{"formula": "junction between β-Al0.75In0.5Ga0.75O3 and β-(Al0.375Ga0.625)2O3 (substrate: β-Al1.5In0.5O3(010))", "xc": "an ML model of a dielectric-dependent hybrid + SOC", "remark": "this method failed a lab check", "hole barrier from the first layer into the second [eV]": 0.03}
{"formula": "ordered KBa0.125Sr0.875Ag2Sb2", "sg": "P-3m1, #164", "xc": "ML-r2SCAN, quasi-harmonic to first order", "mean linear thermal expansion at 300 K by r2SCAN [10⁻⁶/K]": 19.0}